Approximate values: calculated results with some random noise added.

Going by approximate r2SCAN, the upper bound on the migration barrier (in all three dimensions) for H diffusing interstitially in LaAlO3 (No. 167, rhombohedral, q = -1) should be 1.0 eV.
At the approximate r2SCAN level, the upper bound on the migration barrier (in all three dimensions) for vacancy-assisted diffusion of substitutional Mg on Ga sites in GaN (q = -4) (remark: The guest and the vacancy have formal charges of one sign, so they may repel, and be kept together only by the definition) is 2.86 eV.
Approximate r2SCAN predicts the upper bound on the migration barrier (in all three dimensions) for S diffusing interstitially in HfO2 (No. 14, monoclinic, q = +2) to be about 3.30 eV.
Method: approximate r2SCAN; property: upper bound on the migration barrier (in all three dimensions); structure: In migration by the interstitial mechanism in SnO2 (P42/mnm, rutile, charge +3); value: 1.74 eV.
According to approximate r2SCAN, the upper bound on the migration barrier (in all three dimensions) for N diffusing interstitially in TiO2 (No. 141, anatase, q = -1) equals 1.94 eV.
Property: upper bound on the migration barrier (within the (0 1 0) plane); system: N diffusing interstitially in HfO2 (No. 29, polar orthorhombic, q = -3) (remark: r2SCAN's barrier changed by -0.35 eV from the smaller supercell to the larger, so it may not be converged in the cell's size); approximate r2SCAN value: about 1.6 eV.
At the approximate r2SCAN level, the upper bound on the migration barrier (in all three dimensions) for S diffusing interstitially in La2O3 (No. 164, hexagonal, q = +2) is 0.98 eV.
With approximate r2SCAN, the upper bound on the migration barrier (within the (0 1 0) plane) for Cr diffusing interstitially in HfO2 (No. 29, polar orthorhombic, q = 0, unpaired electrons: 2) (remark: If the spin changes on the way, to 4 unpaired electrons, the barrier in r2SCAN could be as low as 1.75 eV; If the spin changes on the way, to 4 unpaired electrons, the barrier in HSE06 could be as low as 1.60 eV) is about 2.8 eV.
With the approximate r2SCAN functional, the upper bound on the migration barrier (in all three dimensions) for N diffusing interstitially in YF3 (No. 62, orthorhombic, q = -3) (remark: r2SCAN's barrier changed by +0.31 eV from the smaller supercell to the larger, so it may not be converged in the cell's size) works out to 2.21 eV.
Applied to vacancy-assisted diffusion of substitutional Pd on Ta sites in TaN (No. 187, WC-type), approximate r2SCAN gives the upper bound on the migration barrier (in all three dimensions) as about 4.04 eV.
With exchange and correlation described by approximate r2SCAN, the upper bound on the migration barrier (in all three dimensions) for vanadium diffusing interstitially in AlN (q = +2, unpaired electrons: 3) (remark: r2SCAN's barrier changed by +0.47 eV from the smaller supercell to the larger, so it may not be converged in the cell's size) is about 2.41 eV.
[approximate r2SCAN] The upper bound on the migration barrier (in all three dimensions) for Zr migration by the vacancy mechanism in Ga2O3 (C2/m, β-phase, on Ga's site, paired with a vacancy of Ga, charge -2) (remark: r2SCAN's barrier changed by -0.36 eV from the smaller supercell to the larger, so it may not be converged in the cell's size) is 3.5 eV.
